Output of a DFT surrogate for real and hypothetical materials (not calculations).

ML-r2SCAN+U run on CdMnV2O7 (space group P6_3mc) finished: bulk modulus = 102 GPa
ML-r2SCAN run on RbIn5Hf2(BO3)8 (space group P-1) finished: bulk modulus = 125 GPa
ML-r2SCAN+rVV10 run on Y3Cu2 (space group Cmmm) finished: bulk modulus = 61 GPa
ML-r2SCAN+rVV10 run on Sb2Si3S6 (space group I-43m) finished: bulk modulus = 24.8 GPa
ML-r2SCAN run on ZrAu2Zn8 (space group Immm) finished: bulk modulus = 108 GPa
ML-r2SCAN+rVV10 run on In3SbS3 (space group Pmn2_1) finished: bulk modulus = 28.0 GPa
ML-r2SCAN+rVV10 run on LiP2 (space group P2_1/c) finished: bulk modulus = 37.8 GPa
ML-r2SCAN+D4 run on Sb2AsSe2 (space group C2/m) finished: bulk modulus = 29.8 GPa
ML-r2SCAN+rVV10 run on ordered In0.25Ga0.75Sb (space group P-43m) finished: bulk modulus = 52 GPa
ML-r2SCAN run on TiVCP (space group P-62m) finished: bulk modulus = 217 GPa
ML-r2SCAN run on PbCuOTe (space group P4/nmm) finished: bulk modulus = 42.6 GPa
ML-r2SCAN run on Nb2RuSn (space group P-62m) finished: bulk modulus = 188 GPa
ML-r2SCAN run on Ba3SbAs3 (space group Immm) finished: bulk modulus = 35.1 GPa
ML-r2SCAN run on ScZr3Ti2 (space group P-62m) finished: bulk modulus = 89 GPa
ML-r2SCAN+rVV10 run on Ni9Al2Te (space group P4/mmm) finished: bulk modulus = 194 GPa
ML-r2SCAN run on AgGa3O6 (space group P2/m) finished: bulk modulus = 151 GPa